Values estimated by a neural network for materials that may not exist.

[ML-HSE06 with spin–orbit coupling] GaAs1−xSbx (x = 0.9375)/InxAl1−xP (x = 0.8125) heterojunction on a (110) Ge substrate (remark: this method failed a lab check): VBO (GaAs0.0625Sb0.9375 relative to In0.8125Al0.1875P) = 1.51 eV
[ML-r²SCAN] CsKHfSi3As6 (#15): K_0 = 31.6 GPa